According to ML-r²SCAN+rVV10 with HSE06 band edges, Cmcm MgTi2O5(001) on I-42d CuGaS2(110) has a VBM of MgTi2O5 relative to CuGaS2 of -2.53 eV. At the ML-r2SCAN level, GaF3 (No. 182) (temperature: 300) shows an average lattice thermal conductivity κL at 300 K without isotope scattering (Boltzmann transport equation, r2SCAN) of 11.3 W/(m K). According to ML-HSE06, CoPt2La2 (No. 71) has an estimated band gap of 0.00 eV. At the ML-r2SCAN level, Na8Sr3U2Cd2Ga2O18 (P-1) shows a valence-band hole effective mass of 4.4 m0.